Task: estimate the ML-r²SCAN result for a monoclinic Ba2Bi2O5(100) slab in P21/c, #14 (from the bulk band edges).
Answer: ionization potential (IP) 4.93 eV

Task: estimate the ML-r²SCAN result for a monoclinic ordered Sc7BiTe1.5S10.5(10-1) slab in C2, #5 (from the bulk band edges).
Answer: ionization potential (IP) 5.58 eV

Task: estimate the ML-r²SCAN result for the (001) surface of Mn2OS in I-42d (from the bulk band edges).
Answer: ionization potential (IP) 5.66 eV

Task: estimate the ML-HSE result for a monoclinic CuO3Sn(201) slab in Cc, #9 (from the bulk band edges).
Answer: ionization potential (IP) 7.65 eV

Q: What does ML-HSE give for the (20-1) surface of Cs5N2I4 in P2/m (from the bulk band edges)?
A: The ionization potential (IP) is 3.74 eV.

Task: estimate the ML-r²SCAN+rVV10 result for a tetragonal Ga2GeTe(110) slab in I-42d, #122 (from the bulk band edges).
Answer: ionization potential (IP) 4.82 eV

Q: What does ML-HSE give for a rhombohedral AgO8VW2(10-14) slab in R-3, #148 (from the bulk band edges)?
A: The ionization potential (IP) is 7.18 eV.

Q: What does ML-r²SCAN give for the (01-12) surface of LiGdPo2 in R-3m (from the bulk band edges)?
A: The ionization potential (IP) is 4.98 eV.